compound	method	n-SBH [eV]
interface between Ir (111) and NaF (110) (rock salt type)	ML-r2SCAN+rVV10 with HSE06 band edges	4.3
interface between Sb (0001) and Al2O3 (11−20) (corundum structure)	ML-r2SCAN+rVV10 with HSE06 band edges	3.3
interface between Ir (111) and WO3 (001) (monoclinic tungsten trioxide type)	ML-r2SCAN+rVV10 with HSE06 band edges	0.3
interface between Nb (110) and Bi2O3 (010) (bismite type)	ML-r2SCAN+rVV10 with HSE06 band edges	1.0